A fitted model's guesses for real and hypothetical materials:

With ML-r2SCAN meta-GGA, we obtain for Eu$_6$TcOsO$_{12}$ (I$\bar{4}$m2) an atomization energy per atom of 5.83 eV per atom.